crystal, symmetry, case, method, remark, result
"Si(111) contacted by AuCu3, with interfacial Ga", -, -, ML-r2SCAN with HSE06 band edges, this method failed a lab check, n-type Schottky barrier 0.70 eV
sodium cadmium sulfide (Na2Cd3S6), No. 5, (11-1) surface plane, ML-r2SCAN+rVV10, -, E_surf 0.43 J m-2
strontium calcium phosphide (SrCa2P2), No. 164, substitutional S impurity at the P site (S_P), ML-r2SCAN+rVV10 with HSE06 band edges, further charges may be stable, (+/0) level relative to the valence band maximum 2.27 eV
Tm2Sc4Te6S3, No. 11, (001) surface plane, ML-r2SCAN, 4f levels left out, valence band maximum below the vacuum level 5.54 eV
orthorhombic YBO3(100) contacted by β-MoTe2(001), -, -, ML-r2SCAN+rVV10 with HSE06 band edges, this method failed a lab check, n-type Schottky barrier 4.80 eV
AlP(001) contacted by WB, -, -, ML-r2SCAN with HSE06 band edges, this method failed a lab check, n-type Schottky barrier 0.74 eV
"In0.3125Al0.6875As0.1875Sb0.8125/AlSb heterostructure, pseudomorphic on GaSb(001)", -, -, ML-HSE06 + SOC, this method failed a lab check, VBM of In0.3125Al0.6875As0.1875Sb0.8125 relative to AlSb 0.10 eV
rocksaline MgMoN2(10-12)/tetragonal InGaP2(112) [zincblende (110)], -, -, ML-r2SCAN+rVV10 with HSE06 band edges, -, VBM of MgMoN2 relative to InGaP2 0.82 eV
"AlGaN (Al fraction 0.375)/In0.25Al0.5Ga0.25N heterostructure, pseudomorphic on Al0.625Ga0.375N(0001)", -, -, ML-HSE06 + SOC, this method failed a lab check, VBM of Al0.375Ga0.625N relative to In0.25Al0.5Ga0.25N -0.30 eV
K7Ti4ON7, No. 26, (110) surface plane, an ML model of the study of adsorption in HSE06+D4 (starting from r2SCAN+rVV10's structures), -, E_ads(H) from HSE06+D4 -0.69 eV
TlCrP3O9, No. 62, -, ML-r2SCAN+U, -, ΔHf -2.29 eV per atom
LiGeF3, No. 160, (0001) surface plane, ML-r2SCAN+rVV10, -, E_surf 0.23 J m-2
perovskite LaRhO3(110)/hexagonal ZnO(10-10), -, -, ML-r2SCAN+rVV10 with HSE06 band edges, -, VBM of LaRhO3 relative to ZnO 1.11 eV
"non-crystalline Se-S (19 at.% S, balance Se)", -, -, ML-r2SCAN+D3, a learned potential made the glass, ΔE_form 0.08 eV per atom
Zr2ZnAg3, Pmm2, -, ML-r2SCAN, -, ωp 4.10 eV
Lu5CN4, I4/mmm, (301) surface, ML-r2SCAN, -, work function 3.56 eV
Y3MgNi14 intermetallic, No. 160, (0001) surface plane, ML-r2SCAN, -, work function 3.51 eV
TaTi6GaN4, C2221, -, ML-r2SCAN, -, average linear thermal expansivity at room temperature 6.8 10⁻⁶/K
cubic CoCr2O4(110) contacted by C49 ZrSi2(010), -, -, ML-r2SCAN+rVV10 with HSE06 band edges, this method failed a lab check, n-type Schottky barrier 1.70 eV
1L-PtS2 contacted by AuAl2(111), -, -, ML-r2SCAN+rVV10, -, Wad (unrelaxed) 1.14 J m-2
1L-HfSe2 contacted by Cu(111), -, -, ML-r2SCAN+rVV10 with HSE06 band edges, this method failed a lab check, n-type Schottky barrier 0.17 eV
C9H10BF4NO2, No. 2, (1-10) surface plane, ML-r2SCAN+rVV10, -, valence band maximum below the vacuum level 6.10 eV
Si5H11MnNO6, Cc, -, ML-HSE06, -, high-frequency dielectric constant ε∞ 2.39
Ba8Sr8Ti15SiO48, I4mm, -, ML-r2SCAN, without LO-TO splitting, maximum zone-center phonon frequency (no LO-TO splitting) 862 cm-1
Rb2SiAs2, No. 72, missing Si atom (v_Si), ML-r2SCAN with HSE06 band edges, further charges may be stable, (0/-) level relative to the valence band maximum 1.08 eV
"In0.125Ga0.875As0.125Sb0.875/Zn0.75Mg0.25S0.5625Se0.4375 heterostructure, pseudomorphic on GaSb(001)", -, -, ML-HSE06 + SOC, this method failed a lab check, CBM of Zn0.75Mg0.25S0.5625Se0.4375 relative to In0.125Ga0.875As0.125Sb0.875 0.04 eV
ScZr2Au2 intermetallic, No. 139, -, ML-r2SCAN, -, predicted bandgap energy 0.00 eV
Ag2Sc2Se3S, No. 55, missing Sc atom (v_Sc), ML-HSE06, further charges may be stable, (+/0) level relative to the valence band maximum 0.18 eV
strontium niobium molybdenum oxide (Sr2NbMoO6), No. 124, (001) surface plane, ML-r2SCAN, -, E_surf 1.27 J m-2
amorphous La52Te31Bi17 oxide, -, -, ML-r2SCAN+rVV10, a learned potential made the glass, per-atom formation energy -2.49 eV per atom
strontium nickel gallium oxide (Sr2NiGaO5), No. 74, substitutional F impurity at the O site (F_O), ML-HSE06, further charges may be stable, (+/0) level relative to the valence band maximum 1.00 eV
cupric sulfate, No. 88, (112) surface plane, ML-r2SCAN, -, E_surf 0.37 J m-2